# Properties predicted by machine learning for real and hypothetical materials (not first-principles results)

With ML-HSE, we obtain for LiScC in #26 an estimated energy band gap of 1.22 eV.

Calculations on CsEu(BH4)3 in #18 with ML-HSE yield an estimated energy band gap of 3.59 eV.

With ML-HSE, we obtain for KGdSe2 in #7 an estimated energy band gap of 2.77 eV.

Calculations on Ba4CaSn5Se2O19 in #35 with ML-HSE yield an estimated energy band gap of 3.03 eV.

Calculations on Mg2AlNbO6 in #148 with ML-G0W0 with spin-orbit coupling yield an estimated energy band gap of 5.81 eV.

With ML-DD-RSH-CAM, we obtain for Ca2MgGe2O7 in #113 an estimated energy band gap of 7.71 eV.

Calculations on Ba2MnSe2F2 in #115 with ML-HSE yield an estimated energy band gap of 3.28 eV.

With ML-DD-RSH-CAM with spin-orbit coupling, we obtain for Mg2Rh2O5 in #63 an estimated energy band gap of 3.95 eV.

With ML-HSE, we obtain for double perovskite Ba2LuIrO6 an estimated energy band gap of 0.69 eV.

With ML-HSE, we obtain for Ni5SnAs2 in #71 an estimated energy band gap of 0.00 eV.

Calculations on Zr4Ni2S in #12 with ML-HSE yield an estimated energy band gap of 0.00 eV.

Calculations on ZnAlAsTe in #31 with ML-G0W0 with spin-orbit coupling yield an estimated energy band gap of 2.49 eV.

With ML-GW (G0W0@r²SCAN), we obtain for KBa4BiO5 in #72 an estimated energy band gap of 1.63 eV.

With ML-HSE, we obtain for RuPb in #198 an estimated energy band gap of 0.00 eV.

Calculations on Na2La3(O2)4 in #15 with ML-HSE yield an estimated energy band gap of 2.15 eV.

With ML-HSE06 with spin-orbit coupling, we obtain for Er3CuSiS7 in #173 (remark: 4f levels left out) an estimated energy band gap of 2.76 eV.

Calculations on Ba3MgTe2S3 in I-42d with ML-HSE06+D3 yield an estimated energy band gap of 0.53 eV.

Calculations on AuTmSe3 in Cmcm with ML-HSE06 with spin-orbit coupling (remark: 4f levels left out) yield an estimated energy band gap of 0.08 eV.

With ML-HSE, we obtain for CeZr2V2IrS4O5 in #38 an estimated energy band gap of 0.65 eV.

Calculations on NaCuZrSe2Sr in Cmcm with ML-HSE yield an estimated energy band gap of 0.00 eV.

With ML-HSE, we obtain for Sc2TaTlHg3O10 in #11 an estimated energy band gap of 2.27 eV.

With ML-HSE, we obtain for Ba3Ta2As8Pd3O32 in #2 an estimated energy band gap of 3.49 eV.

With ML-HSE, we obtain for Cs13Na13Ag4P10 in #63 an estimated energy band gap of 1.48 eV.

With ML-DD-r²SCANH with spin-orbit coupling, we obtain for ZnRh2SnO6 in #12 an estimated energy band gap of 3.17 eV.